# Properties predicted by machine learning (not first-principles results)

Formula & Space group & Case & Functional & Remark & Result \\
\hline
β-Ga$_2$O$_3$(001)/Pt$_5$Ga$_3$ interface & - & - & ML-DFT-r2SCAN & - & specific interface energy γ$_i$ 1.17 J/m2 \\
LaZnPO & P4/nmm & C on O's site & ML-r2SCAN with HSE06 band edges & further charges may be stable & ε(0/+1) − E$_v$ 0.40 eV \\